Machine-learning estimates, not calculations

estimated r2SCAN+rVV10 run on anti-anatase-structured Mo₂N(100)/Tl(0001) interface (remark: this method has passed no lab check, and failed one on pairs that react) finished: ideal work of separation (W_sep) = 1.6 J/m2